* Sr₂Ca₄V₆In₆Ga₃ [I4̄]: ML-DFT (r2SCAN) estimated bandgap energy 0.00 eV